These calculated values have been blurred a little, so none is exact.

As for a substitutional C impurity (Ge or Si site) at the Si0.5Ge0.5-on-Si(111) interface (1.95×10¹⁴ cm⁻²) (remark: the alloy is an ordered stand-in), the energy relative to the main interface site (in place of Si, in the first atomic layer of Si0.5Ge0.5) with approximate r2SCAN comes out at about 0.0 eV.
Note on the N_O–Y_Hf center in hafnon (hafnium silicate) (remark: N_O–Y_Hf(+4) may not be converged; the host may rearrange around N_O–Y_Hf(+1); the host may rearrange around N_O–Y_Hf(+4)): transition level below conduction band (+4/+1) with approximate HSE06 is about 5.98 eV.
Note that the approximate HSE06 migration barrier (within the (0 0 1) plane) for Mo hopping between interstitial positions in tungsten disulfide (P63/mmc, #194, bulk 2H, 1+ charge state, unpaired electrons: 5) (remark: r2SCAN's barrier changed by -0.10 eV from the smaller supercell to the larger, so it may not be converged in the cell's size) is 0.7 eV.
Modelling the arsenic impurity occupying silicon site 4 in plane 2, surrounded by 4 Si, at an amorphous Pt0.50Si0.50 contact on silicon (sample 2) with approximate HSE06 with spin–orbit coupling, one finds that the shift of the electron barrier is about -0.42 eV.
Evaluating the shift of the band offsets (Ge less Si) for substitutional Pb on Ge or Si sites at the Ge/Si(110) interface (1.59×10¹⁴ cm⁻²) with approximate r2SCAN gives about 0.01 eV.
Estimated top of the highest hop in which the guest moves for migration of the Cu_Zn–V_Zn pair in zinc selenide (F-43m, #216, zinc-blende, 2- charge state, unpaired electrons: 1) (approximate r2SCAN): about 0.95 eV.
The approximate r2SCAN binding energy (positive if they attract) (v_Ge(0) + F_i(-1) → v_Ge–F_i(-1)) for the V_Ge–F_i center in diamond-cubic germanium (Fd-3m, #227) is about 1.4 eV.
The approximate r2SCAN functional places the segregation energy (from the interior of Ge) for Li in an interfacial interstitial site of the Ge-on-Si(111) heterostructure (1.95×10¹⁴ cm⁻²) at -0.07 eV.
We report the approximate HSE06 binding energy (positive if they attract) (Cl_Te(+1) + v_Te(+2) → Cl_Te–v_Te(+3)) for the Cl_Te–V_Te center in zinc-blende cadmium telluride (F-43m, #216) as -0.9 eV.
The approximate r2SCAN+rVV10 with HSE06 band edges valence offset (film less substrate) for F-43m InP(100) on P4/nmm SnO(001) is about -1.68 eV.
With the approximate r2SCAN functional, the activation energy of diffusion for migration of the Mg_Ru–V_Ru pair in ruthenium (P63/mmc, #194, hcp) works out to about 4.79 eV.
[approximate HSE06] The migration barrier (in all three dimensions) for Br hopping between interstitial positions in boron arsenide (F-43m, #216, zinc-blende, 1- charge state) is 0.9 eV.
For reference, the approximate PBE0 binding energy (positive if they attract) (v_N(-1) + H_i(-1) → v_N–H_i(-2)) for the V_N–H_i center in wurtzite aluminum nitride (P63mc, #186) is about 0.39 eV.
